Surrogate-model predictions for possibly hypothetical materials.

YCo$_{3}$GeB [P6/mmm, #191] | ML-r²SCAN | plasma frequency: 3.07 eV
CaPtNiGa intermetallic [C2/m, #12] | ML-r²SCAN | plasma frequency: 4.39 eV
Ba3PtAl4 [Pmmn] | ML-r²SCAN | plasma frequency: 2.17 eV
BaPtIn$_{3}$ intermetallic [I4mm, #107] | ML-r²SCAN, from the Fermi surface | mean plasma frequency: 4.93 eV
MgAl$_{2}$Cu$_{7}$Ni$_{14}$ intermetallic [Cm, #8] | ML-r²SCAN | plasma frequency: 3.77 eV
In3GeN2 [Cm] | ML-r²SCAN | plasma energy in r2SCAN: 3.47 eV
YZr$_{8}$Al$_{2}$Sb$_{2}$Ru [P-62m, #189] | ML-r²SCAN | plasma frequency: 2.68 eV
scandium chromium oxide (Sc$_{6}$Cr$_{5}$O) [C2/m, #12] | ML-r²SCAN+rVV10 | plasma frequency: 1.61 eV
Gd$_{3}$In$_{3}$Co$_{10}$ intermetallic [I4/m, #87] | ML-r²SCAN | plasma frequency: 2.43 eV
aluminum titanium selenide (AlTiSe$_{3}$) [I4$_{1}$/a, #88] | ML-r²SCAN+rVV10 | plasma frequency: 0.46 eV
VMo$_{4}$Sn intermetallic [C2/m, #12] | ML-r²SCAN | plasma frequency: 3.60 eV
LiCuNi intermetallic [Cm, #8] | ML-r²SCAN | plasma frequency: 4.83 eV
Sr$_{2}$FeGa$_{2}$ intermetallic [I-43m, #217] | ML-r²SCAN | plasma frequency: 1.73 eV
La2Mg4PdIr [Amm2] | ML-r²SCAN | plasma frequency: 3.11 eV
OsVTe3 [P21/m] | ML-r²SCAN+rVV10 | plasma frequency: 1.31 eV
PbBi$_{3}$ intermetallic [Pmm2, #25] | ML-r²SCAN+rVV10 | plasma frequency: 4.72 eV
barium strontium iridium oxide (BaSrIrO$_{6}$) [P-31c, #163] | ML-r²SCAN | plasma frequency: 0.71 eV
Th$_{2}$HfRhZn intermetallic [Cm, #8] | ML-r²SCAN | plasma frequency: 2.89 eV
barium tin gold germanide (Ba$_{2}$Sn$_{6}$AuGe) [C2/m, #12] | ML-r²SCAN | plasma frequency: 3.64 eV
YSbS [P2$_{1}$/c, #14] | ML-r²SCAN | plasma frequency: 2.29 eV
Hf$_{4}$Mo$_{3}$Mn$_{5}$ intermetallic [Pmma, #51] | ML-r²SCAN, from the Fermi surface | mean plasma frequency: 2.01 eV
V2MoF8 [C2/m] | ML-r²SCAN+U | plasma frequency: 0.66 eV
SrRu$_{2}$Al$_{9}$ intermetallic [P6/mmm, #191] | ML-r²SCAN | plasma frequency: 3.63 eV
NiPtCu intermetallic [Cmmm, #65] | ML-r²SCAN | plasma frequency: 5.61 eV
Co$_{4}$Pd$_{3}$Ir$_{2}$ intermetallic [C2/m, #12] | ML-r²SCAN | plasma frequency: 4.45 eV
CaMg$_{5}$AlIn$_{12}$ intermetallic [P3, #143] | ML-r²SCAN | plasma frequency: 5.28 eV
yttrium beryllium sulfide (Y$_{4}$BeS$_{2}$) [Cmcm, #63] | ML-r²SCAN | plasma frequency: 2.27 eV
Gd$_{3}$Ni$_{2}$ intermetallic [C2/m, #12] | ML-r²SCAN | plasma frequency: 2.51 eV
Zr3HfPdIrAl3 [P-6] | ML-r²SCAN | plasma frequency: 3.07 eV
Zr$_{3}$AgW intermetallic [Cmcm, #63] | ML-r²SCAN | plasma energy in r2SCAN: 3.26 eV
zirconium platinum antimonide (Zr$_{2}$PtSb) [P2/m, #10] | ML-r²SCAN | plasma frequency: 3.16 eV
iridium palladium rhodium oxide (Ir$_{2}$PdRh$_{3}$O$_{9}$) [I4/mmm, #139] | ML-r²SCAN | plasma frequency: 2.44 eV